Surrogate-model predictions

## zinc-blende silicon carbide, Fᵢ–Ti_C center
ML-predicted hybrid DFT (HSE06) results
remark: shallow levels aren't counted
(0/−) defect level above the top of the valence band: 1.55 eV

## monoclinic hafnium oxide, Niᵢ–W_Hf center
surrogate hybrid DFT (HSE06) results
remark: shallow levels aren't counted
(2−/3−) defect level above the top of the valence band: 5.33 eV